At the ML-r2SCAN+rVV10 level, the AuAl₂ (111)/ML h-BN contact shows an unrelaxed interfacial cleavage energy of 0.3 J/m^2.

At the ML-r2SCAN+rVV10 level, the NbSe₂/ML WSi₂N₄ contact shows an unrelaxed interfacial cleavage energy of 0.3 J/m^2.

According to ML-r2SCAN+rVV10, the Pt (111)/ML ZrNCl contact has an unrelaxed interfacial cleavage energy of 0.4 J/m^2.

At the ML-r2SCAN+rVV10 level, the Bi (011̄2)/ML WS₂ contact shows an unrelaxed interfacial cleavage energy of 0.3 J/m^2.

According to ML-r2SCAN+rVV10, the Pd (100)/ML arsenene contact has an unrelaxed interfacial cleavage energy of 2.2 J/m^2.

According to ML-r2SCAN+rVV10, monolayer SnSe on CoSi2(111) has an unrelaxed interfacial cleavage energy of 0.9 J/m^2.

At the ML-r2SCAN+rVV10 level, monolayer SnS on Ni(100) shows an unrelaxed interfacial cleavage energy of 2.8 J/m^2.

At the ML-r2SCAN+rVV10 level, the CoSi₂ (111)/ML WSSe (Se side down) contact shows an unrelaxed interfacial cleavage energy of 0.4 J/m^2.

At the ML-r2SCAN+rVV10 level, the Ir (100)/ML PtS₂ contact shows an unrelaxed interfacial cleavage energy of 2.2 J/m^2.

According to ML-r2SCAN+rVV10, the NbSe₂/ML MoS₂ contact has an unrelaxed interfacial cleavage energy of 0.3 J/m^2.

According to ML-r2SCAN+rVV10, the NiSi₂ (111)/ML GeSe contact has an unrelaxed interfacial cleavage energy of 1.1 J/m^2.

At the ML-r2SCAN+rVV10 level, the Fe (110)/ML h-BN contact shows an unrelaxed interfacial cleavage energy of 1.2 J/m^2.

At the ML-r2SCAN+rVV10 level, the Ti (112̄0)/ML BiOBr contact shows an unrelaxed interfacial cleavage energy of 1.8 J/m^2.

According to ML-r2SCAN+rVV10, monolayer MoSSe (Se side down) on TaN(110) has an unrelaxed interfacial cleavage energy of 1.4 J/m^2.

At the ML-r2SCAN+rVV10 level, the Ag (110)/ML PdSe₂ contact shows an unrelaxed interfacial cleavage energy of 1.0 J/m^2.

At the ML-r2SCAN+rVV10 level, the Au (100)/ML ZrS₃ contact shows an unrelaxed interfacial cleavage energy of 0.6 J/m^2.

According to ML-r2SCAN+rVV10, the NbN (100)/ML arsenene contact has an unrelaxed interfacial cleavage energy of 1.4 J/m^2.

At the ML-r2SCAN+rVV10 level, monolayer MoTe2 on Sb(0001) shows an unrelaxed interfacial cleavage energy of 0.3 J/m^2.

At the ML-r2SCAN+rVV10 level, the Au (100)/ML α-In₂Se₃ (octahedral In down) contact shows an unrelaxed interfacial cleavage energy of 0.8 J/m^2.

According to ML-r2SCAN+rVV10, the ZrSiTe/ML PtSe₂ contact has an unrelaxed interfacial cleavage energy of 0.3 J/m^2.

According to ML-r2SCAN+rVV10, the IrTe₂/ML HfSe₂ contact has an unrelaxed interfacial cleavage energy of 0.3 J/m^2.

At the ML-r2SCAN+rVV10 level, monolayer SnSe2 on ZrC(100) shows an unrelaxed interfacial cleavage energy of 0.9 J/m^2.

At the ML-r2SCAN+rVV10 level, monolayer ZrS3 on Mo(111) shows an unrelaxed interfacial cleavage energy of 5.2 J/m^2.

According to ML-r2SCAN+rVV10, the Os (0001)/ML WSSe (Se side down) contact has an unrelaxed interfacial cleavage energy of 1.2 J/m^2.